crystal, symmetry, case, method, remark, result
amorphous Te66Pb20La14 oxide, -, -, ML-r2SCAN with HSE06's shift, a learned potential made the glass; this method failed a lab check, estimated Tauc optical gap 3.62 eV
double perovskite Ca2CrTaO6, -, -, ML-r2SCAN+U, -, estimated bandgap 2.78 eV
amorphous (Al2O3)0.667(SiO2)0.2(GeO2)0.133, -, -, ML-r2SCAN+rVV10, a learned potential made the glass, density (d) 3.25 g cm⁻³
BaMgH3Cl, Pnma, -, ML-r²SCAN, -, bulk modulus B_0 34.5 GPa
VNiMo, Pmna, "neutral Ni vacancy defect (Va_Ni), Ni-rich conditions", ML-r²SCAN, -, ΔE_f 2.60 eV
ScCuCd2, I4/mmm, (112) surface, ML-r²SCAN, -, surface formation energy 1.09 J/m2
"AlInP2(100) [zincblende (110)]/AlInAs2(100) [zincblende (110)] interface, fit 2", -, -, ML-r2SCAN+rVV10 with HSE06 band edges, -, valence-band offset (AlInP2 minus AlInAs2) -0.46 eV
Ga2Ti2Sn2O9, Pbcn, -, ML-r²SCAN, -, average linear thermal expansion coefficient at 300 K 6.5 ppm/K
amorphous (La2O3)0.274(TiO2)0.497(WO3)0.229, -, -, ML-r2SCAN+rVV10, a learned potential made the glass, elastic modulus 81 GPa
C (carbon), P6_3/mmc, isolated Co solute atom, ML-r2SCAN+rVV10, -, impurity solution energy relative to its pure element 5.32 eV
amorphous Hf45Te23Se32 (at.%), -, -, ML-r2SCAN+rVV10, a learned potential made the glass, elastic modulus 60 GPa
AuAs2, Pa-3, -, ML-r²SCAN, -, electrical resistivity at 300 K 27.0 μΩ-cm
(210)-oriented K2CaTaAs3 surface, Pnma, from the bulk band edges, ML-r²SCAN, -, ionisation energy 3.51 eV
Na2CaCrRe2B9N15, Cm, temperature: 300, ML-r²SCAN, -, "isotropic average of the lattice thermal conductivity tensor at 300 K without isotopic disorder (phonon Boltzmann equation, r2SCAN meta-GGA) 34 W m-1 K-1"
LuNbS4, C2/c, "Lu migration by the vacancy mechanism, charge: 3, path: the easiest", ML-r2SCAN on a learned potential's paths, -, E_m 1.64 eV
hexagonal NbN(10-10)/MgO(100), -, -, ML-r2SCAN+rVV10, this method failed a lab check, interfacial work of separation 1.48 J/m2
ZrWO5, Pnma, -, ML-r2SCANh, -, formation energy -2.86 eV per atom
amorphous Ge42As21Se37, -, -, ML-r2SCAN+rVV10, a learned potential made the glass, elastic modulus 33.5 GPa
"amorphous Ga64H36 (at.%, ρ = 2.260 g/cm³)", -, -, ML-r2SCAN+rVV10, a learned potential made the glass, elastic modulus 95 GPa
FeNb15B16, Cmm2, -, ML-r²SCAN, -, modulus of elasticity in shear 202 GPa
amorphous Ba65Sn35 oxide, -, -, ML-r²SCAN, a learned potential made the glass, static relative permittivity ε_r 15.0
(010)-oriented Y6Cr2S5O10 surface, Cmcm, from the bulk band edges, ML-HSE06, -, ionisation energy 6.35 eV
amorphous (P2O5)0.515(PbO)0.485, -, -, ML-r2SCAN with HSE06's shift, a learned potential made the glass; this method failed a lab check, estimated Tauc optical gap 5.16 eV
β-Al0.25In0.25Ga1.5O3/β-Al1.25In0.5Ga0.25O3 heterostructure on β-Al0.5Ga1.5O3(010), -, -, an ML model of a dielectric-dependent hybrid with spin–orbit coupling, this method failed a lab check, valence-band offset (β-Al0.25In0.25Ga1.5O3 minus β-Al1.25In0.5Ga0.25O3) 0.15 eV